Estimated by a model fitted to DFT

compound, theory, remark, ideal work of separation [J/m2]
film of orthorhombic TiGe2(010) on hexagonal AuSn(0001), ML-r²SCAN+rVV10, -, 2.04
film of tetragonal CoPt(001) on bcc W(110), ML-r²SCAN+rVV10, -, 6.08
R-3m Bi(0001) on Pnma Sb2S3(101), ML-r²SCAN+rVV10, this method failed a lab check: work of separation, 0.26
Fm-3m LaH2(111) on I-42d CaGeN2(110), ML-r²SCAN+rVV10, this method failed a lab check: work of separation, 1.92